orthorhombic Rb$_{3}$Na$_{2}$TiSbS$_{7}$ in No. 62 | ML-r2SCAN+rVV10 and r2SCAN | electron polaron mass: 4.4 m_e